Rough figures, taken from calculations and perturbed at random

[approximate HSE06] SnO (P4/nmm), migration of interstitial zinc, tetragonal, charge +2: kinetic barrier to long-range diffusion (within the (0 0 1) plane) = 0.02 eV
[approximate HSE06] rutile TiO2, fluorine replacing an oxygen atom (remark: sensitive to the host's soft mode): transition level above valence band (+1/0) = 3.03 eV
[approximate HSE06] baddeleyite (ZrO2), complex of substitutional hafnium on the zirconium sublattice and silicon on the zirconium site: binding energy at E_F = the host's own trapped hole's level = -0.14 eV
[approximate r2SCAN] BN, S_N–V_N pair, q = +2, zinc-blende: rate-limiting migration barrier (in all three dimensions) = 7.63 eV
[approximate HSE06] monoclinic HfO2 (P21/c), Sc_Hf-Li_i pair (remark: some electrons of Sc_Hf–Li_i(-1) may be the host's own): energy gain upon Sc_Hf(-1) + Li_i(0) → Sc_Hf–Li_i(-1) = 0.4 eV
[approximate HSE06] alpha-quartz SiO2, nearest-neighbor pair of sulfur replacing an oxygen atom and a C_Si substitution (remark: C_Si–S_O can rearrange into a lower defect): binding energy (positive if they attract) (C_Si(0) + S_O(0) → C_Si–S_O(0)) = 1.45 eV
[approximate HSE06] 2H-MoS2 (P63/mmc), nearest-neighbor pair of fluorine at a sulfur site and chlorine at a sulfur site: binding energy (positive if they attract) (Cl_S(0) + F_S(0) → Cl_S–F_S(0)) = 0.55 eV
[approximate HSE06] cubic Y2O3, N_O-V_O pair: binding energy at E_F = the conduction band's bottom = -0.15 eV